Surrogate-model predictions

surrogate r²SCAN+rVV10 gives MoS₂(0001) [R3m]/RbLuO₂(101̄4) [R3̄m] a work per unit area to separate the interface into two free surfaces of 0.46 J/m^2.

surrogate r²SCAN+rVV10 gives BaAg₅(0001) [P6/mmm]/Co₂MnSi(111) [Fm3̄m] a work per unit area to separate the interface into two free surfaces of 2.52 J/m^2.

surrogate r²SCAN+rVV10 gives Ca₂Ga₂O₅(010) [Ima2]/Sr₃BiN(110) [Pm3̄m] a work per unit area to separate the interface into two free surfaces of 1.2 J/m^2.

surrogate r²SCAN+rVV10 gives BaTiO₃(110) [P4mm]/ZnSnP₂(101) [I4̄2d] a work per unit area to separate the interface into two free surfaces of 0.85 J/m^2.

surrogate r²SCAN+rVV10 predicts that Co₂Al₉(101) [P2₁/c]/6H SiC(0001)B (remark: this method failed a lab check: work of separation) has a work per unit area to separate the interface into two free surfaces of 3.73 J/m^2.

surrogate r²SCAN+rVV10 gives Ta₂N(0001) [P3̄1m]/TlSbTe₂(011̄2) [R3̄m] (remark: this method failed a lab check: work of separation) a work per unit area to separate the interface into two free surfaces of 2.61 J/m^2.

surrogate r²SCAN+rVV10 gives MgCu₂(110) [Fd3̄m]/PdSi(111) [Pnma] a work per unit area to separate the interface into two free surfaces of 2.77 J/m^2.

surrogate r²SCAN+rVV10 predicts that the Co(0001)–orthorhombic perovskite-structured LaGaO₃(100) interface (remark: this method failed a lab check: a work of adhesion's change between two substrates) has a reversible work per unit area to separate the interface into two free surfaces of 1.6 J/m^2.